Properties predicted by machine learning for possibly hypothetical materials (not simulated directly):

| formula | space group | case | theory | ionization energy [eV] |
|---|---|---|---|---|
| HfSnTeSO10 | Cc | (010) surface | ML-r2SCAN meta-GGA | 7.8 |
| Zn₃O₅C(101̄) surface | #4 | - | ML-r2SCAN meta-GGA | 6.3 |